These calculated values have been blurred a little, so none is exact

hexagonal La2O3, Y occupying one La site immediately neighbouring the Si-on-La substitution; approximate HSE06; E_B (neutral) 0.09 eV
bixbyite In2O3, Zn_In-V_In pair; approximate HSE06 (remark: the host may rearrange around Zn_In–v_In(0); the host may rearrange around v_In(+1)); binding energy (positive if they attract) (Zn_In(-1) + v_In(+1) → Zn_In–v_In(0)) 1.11 eV
4H-SiC, sulfur on the carbon site beside phosphorus on the silicon site; approximate HSE06; neutral binding energy 0.83 eV
hafnon (HfSiO4), nearest-neighbour pair of the H interstitial and F on the O sublattice; approximate HSE06; E_B (neutral) 3.95 eV
alpha-Al2O3, one Cu atom in an interstitial position next to La substituting for Al; approximate HSE06; energy released by the reaction La_Al(0) + Cu_i(+3) → La_Al–Cu_i(+3) 0.66 eV
monoclinic HfO2, Mg_Hf substitution paired with W substituting for Hf; approximate HSE06; binding energy of the pair in charge state 0 0.99 eV
alpha-quartz GeO2 (P3121), Y_Ge-H_i complex; approximate HSE06 (remark: Y_Ge can rearrange into a lower defect); binding energy, neutral complex from neutral partners 4.62 eV
Si-I, arsenic atom occupying a silicon site beside an arsenic atom occupying a silicon site; approximate HSE06; binding energy in the neutral charge state 0.38 eV
zinc-blende InP, Se on P's site next to Zn on In's site; approximate HSE06; binding energy (Fermi level at the conduction band's bottom) 0.33 eV
beta-Si3N4, first-neighbour pair formed by Hf substituting for Si and substitutional O on the N site; approximate HSE06 (remark: the host may rearrange around O_N(0)); binding energy in the neutral charge state 0.69 eV
2H-MoS2, complex of the W_Mo substitutional defect and Se occupying one S site at nearest-neighbour separation; approximate HSE06; binding energy (Fermi level at the conduction band's bottom) -0.13 eV
bixbyite Sc2O3, fluorine in place of one oxygen atom next to a vacancy on the oxygen site; approximate HSE06; pair binding energy (F_O(+1) + v_O(+1) → F_O–v_O(+2)) -0.34 eV
β-Ga2O3, nearest-neighbour configuration of Ti occupying one Ga site and Be on the Ga sublattice; approximate HSE06; binding energy (positive if they attract) (Be_Ga(0) + Ti_Ga(+1) → Be_Ga–Ti_Ga(+1)) -0.11 eV
HfZrO4 (Pc), N on O's site next to Ti on Hf's site, an ordered alloy; approximate HSE06; binding energy of the +3 complex 1.37 eV
diamond-cubic Ge (Fd-3m), one B atom in place of a host Ge atom and P substituting for Ge on neighbouring sites; approximate HSE06; binding energy (positive if they attract) (between neutral defects) 0.84 eV
α-quartz SiO2, 1NN complex of the F interstitial with B at a site normally held by Si; approximate HSE06 (remark: B_Si–F_i(-2) is lower with its parts further apart; B_Si–F_i can rearrange into a lower defect; F_i can rearrange into a lower defect); binding energy for B_Si(-1) + F_i(-1) → B_Si–F_i(-2) -1.76 eV